tin (Sn) in I4/mmm, #139, isolated Ru impurity
functional: ML-DFT (r2SCAN)
solution enthalpy referenced to the pure solute element: 1.06 eV

Ti<sub>4</sub>C<sub>3</sub>N in R-3m, #166, (10-11) surface plane
functional: ML-DFT (r2SCAN)
E<sub>vac</sub> − E<sub>F</sub>: 3.82 eV

ordered Ba<sub>0.5</sub>Sr<sub>0.5</sub>GeN<sub>2</sub> in P4mm, #99
functional: ML-DFT (r2SCAN)
static dielectric constant κ: 16.6

PrGaSeS<sub>2</sub> in Cc, #9
functional: ML-hybrid DFT (HSE06)
remark: 4f levels left out
estimated bandgap energy: 2.74 eV